Q: What does ML-r²SCAN+rVV10 give for Al0.76Si0.19Hf0.05Ox glass (remark: a learned potential made the glass)?
A: The modulus of elasticity is 138 GPa.

Q: What does ML-r²SCAN+rVV10 give for S0.68Sb0.16Te0.16 glass (remark: a learned potential made the glass)?
A: The modulus of elasticity is 16.1 GPa.

Q: What does ML-r²SCAN+rVV10 give for amorphous Ta56Hf30Si8Ni6 oxide (remark: a learned potential made the glass)?
A: The modulus of elasticity is 102 GPa.

Task: estimate the ML-r²SCAN+rVV10 result for amorphous Sr54Ge33Nb13 oxide (remark: a learned potential made the glass).
Answer: modulus of elasticity 59 GPa

Q: What does ML-r²SCAN+rVV10 give for amorphous Hf53W42La5 oxide (remark: a learned potential made the glass)?
A: The modulus of elasticity is 72 GPa.

Q: What does ML-r²SCAN+rVV10 give for indium zinc tin oxide glass (Zn/(In+Zn+Sn) = 0.1, Sn/(In+Zn+Sn) = 0.09) (remark: a learned potential made the glass)?
A: The modulus of elasticity is 110 GPa.

Task: estimate the ML-r²SCAN+rVV10 result for Ge0.66Se0.21Si0.13 glass (remark: a learned potential made the glass).
Answer: modulus of elasticity 68 GPa

Q: What does ML-r²SCAN+rVV10 give for Al0.38Si0.36Hf0.26O1.81 glass (remark: a learned potential made the glass)?
A: The modulus of elasticity is 107 GPa.

Task: estimate the ML-r²SCAN+rVV10 result for amorphous Si70Mg30 oxynitride with 10% N (remark: a learned potential made the glass).
Answer: modulus of elasticity 94 GPa

Q: What does ML-r²SCAN+rVV10 give for amorphous W55In29Si10Sb6 oxide (remark: a learned potential made the glass)?
A: The modulus of elasticity is 48.7 GPa.

Q: What does ML-r²SCAN+rVV10 give for amorphous Ge-Te-S-Se (24 at.% Te, 22 at.% S and 19 at.% Se, balance Ge) (remark: a learned potential made the glass)?
A: The modulus of elasticity is 20.5 GPa.

Q: What does ML-r²SCAN+rVV10 give for Ni0.41Ge0.35Te0.24 glass (remark: a learned potential made the glass)?
A: The modulus of elasticity is 53 GPa.

Q: What does ML-r²SCAN+rVV10 give for In0.59Al0.41Ox glass (remark: a learned potential made the glass)?
A: The modulus of elasticity is 119 GPa.

Task: estimate the ML-r²SCAN result for glassy Co0.45Zr0.31Fe0.24 (remark: a learned potential made the glass; the modulus is about 15% above a fully relaxed glass's).
Answer: modulus of elasticity 117 GPa

Q: What does ML-r²SCAN+rVV10 give for amorphous Si79Co21 oxynitride with 34% N (remark: a learned potential made the glass)?
A: The modulus of elasticity is 120 GPa.

Q: What does ML-r²SCAN give for glassy chromium-yttrium (70 at.% Cr and 30 at.% Y) (remark: a learned potential made the glass; the modulus is about 15% above a fully relaxed glass's)?
A: The modulus of elasticity is 59 GPa.

Q: What does ML-r²SCAN+rVV10 give for amorphous Si48Al30Nb22 oxide (remark: a learned potential made the glass)?
A: The modulus of elasticity is 71 GPa.

Q: What does ML-r²SCAN+rVV10 give for lanthanum hafnium tungsten oxynitride glass (La0.41Hf0.35W0.24O0.59N0.963) (remark: a learned potential made the glass)?
A: The modulus of elasticity is 102 GPa.

Task: estimate the ML-r²SCAN+rVV10 result for Al0.8Ti0.2Ox glass (remark: a learned potential made the glass).
Answer: modulus of elasticity 156 GPa

Task: estimate the ML-r²SCAN+rVV10 result for Pb0.72Al0.28O1.14 glass (remark: a learned potential made the glass).
Answer: modulus of elasticity 39.2 GPa

Q: What does ML-r²SCAN+rVV10 give for amorphous La59Hf41 oxynitride with 44% N (remark: a learned potential made the glass)?
A: The modulus of elasticity is 93 GPa.

Task: estimate the ML-r²SCAN result for amorphous Ni65Ta20B15 (remark: a learned potential made the glass; the modulus is about 15% above a fully relaxed glass's).
Answer: modulus of elasticity 155 GPa

Task: estimate the ML-r²SCAN+rVV10 result for yttrium silicon oxynitride glass (Y0.54Si0.46O1.174N0.371) (remark: a learned potential made the glass).
Answer: modulus of elasticity 112 GPa

Q: What does ML-r²SCAN+rVV10 give for amorphous As57In27Sn16 oxide (remark: a learned potential made the glass)?
A: The modulus of elasticity is 72 GPa.

Q: What does ML-r²SCAN+rVV10 give for Hf0.78Ca0.16Nb0.06Ox glass (remark: a learned potential made the glass)?
A: The modulus of elasticity is 131 GPa.

Task: estimate the ML-r²SCAN+rVV10 result for amorphous Sn83Si17 oxide (remark: a learned potential made the glass).
Answer: modulus of elasticity 111 GPa

Q: What does ML-r²SCAN+rVV10 give for zirconium niobium oxynitride glass (Zr0.57Nb0.43O1.694N0.347) (remark: a learned potential made the glass)?
A: The modulus of elasticity is 129 GPa.

Q: What does ML-r²SCAN+rVV10 give for As0.67Sb0.22Te0.11 glass (remark: a learned potential made the glass)?
A: The modulus of elasticity is 29.7 GPa.

Task: estimate the ML-r²SCAN result for amorphous Co72Ge14Ni14 (remark: a learned potential made the glass; the modulus is about 15% above a fully relaxed glass's).
Answer: modulus of elasticity 141 GPa

Q: What does ML-r²SCAN give for glassy Ni0.75Mo0.14Sc0.11 (remark: a learned potential made the glass; the modulus is about 15% above a fully relaxed glass's)?
A: The modulus of elasticity is 124 GPa.

Task: estimate the ML-r²SCAN+rVV10 result for amorphous Sr54Zr26Sn15Hf5 oxide (remark: a learned potential made the glass).
Answer: modulus of elasticity 81 GPa

Task: estimate the ML-r²SCAN+rVV10 result for YBiOx glass (Y:Bi = 82:18) (remark: a learned potential made the glass).
Answer: modulus of elasticity 94 GPa